Estimates, from a fitted model

Columns: ML-estimated Debye temperature [K]; ML-estimated bulk modulus [GPa]; ML-estimated melting temperature [K]
HfCoSi is 386, 180, 2129
LaSr$_{0.12}$Ba$_{0.88}$NiO$_4$ is 353, 119, 1795
CdSmAgTe3 is 167, 37.9, 1205
Ga$_2$Cu$_{0.5}$Ag$_{0.5}$Rh is 309, 142, 1212
NiRhBi$_3$ is 156, 64, 893
tetragonal SrTlCd [P4/nmm, no. 129] is 167, 34.7, 979
Zr3Ge [Pm-3n] is 277, 112, 2018
Ba$_2$Y$_{0.9}$Lu$_{0.1}$Cu$_3$O$_{6.85}$ is 396, 110, 1636
Rb$_8$Cd$_2$MoP$_6$ is 161, 19.6, 954
Ce$_2$PdSb$_8$ is 213, 65, 1273
NaCrBi$_2$ is 141, 35.1, 850
BaCd$_9$Co$_2$ is 198, 59, 920
PrAs$_2$IO$_9$ is 315, 61, 1131
Er$_3$Ti$_2$O$_6$ is 406, 150, 2322
PtGaS is 316, 138, 1311
ZrNiP is 448, 169, 1993
Ni$_2$O is 391, 179, 1466
Ca3Cr3C4O16 is 556, 102, 1624
ErAgPb is 222, 70, 1432
SInAg$_2$ is 177, 68, 978
ErCu4Ni is 316, 128, 1315
Sr7Fe6S14 [C2/c] is 276, 54, 1567
hexagonal Y$_{0.75}$Er$_{0.25}$ [P6$_3$/mmc, no. 194] is 214, 41.3, 1648
SrRu$_4$Bi$_{12}$ is 163, 75, 994
tetragonal LuAu$_2$Ge$_2$ [I4/mmm, no. 139] is 193, 109, 1247
KCrW2O8 is 343, 61, 1539
LaSbCoO is 305, 87, 1663
SrTaGe$_3$ is 298, 88, 1565
V$_4$Ir$_3$ is 386, 265, 1972
CeAs$_4$Co is 331, 105, 1500
LaOs$_4$Si$_{12}$ is 495, 185, 1939
Cu$_4$Re$_2$Se$_8$ is 186, 26.8, 981